Machine-learning estimates for real and hypothetical materials (not calculations)

ML-r2SCAN run on Mg4Be2CuPo3TeO12 (space group P-43n) finished: vibrational free energy (600 K) = -45 meV/atom
ML-r2SCAN run on hexagonal Ca3Au2Y3 (space group P-62m) finished: permittivity at 633 nm (ε1) = -7.5
ML-r2SCAN run on La4Ni3Ge (space group Pmm2) finished: mean sound speed = 1.65 km/s
ML-HSE06 run on orthorhombic Cu2AlCaSe2F11 (space group Pna2_1) finished: refractive index = 1.578
ML-HSE06 run on rhombohedral Rb6SeI4 (space group R-3c) finished: estimated least direct gap = 2.95 eV
ML-r²SCAN+U run on ZrCoO4 (space group P21/c) finished: hole density of states mass = 3.77 m_e
ML-r2SCAN run on tetragonal SiCrSnO6 (space group P4_2nm) finished: vibrational free energy (100 K) = 81.7 meV/atom
ML-r2SCAN run on orthorhombic Ga3Ag2Mg3 (space group Cmcm) finished: plasmonic quality −ε1/ε2 at 633 nm = 0.54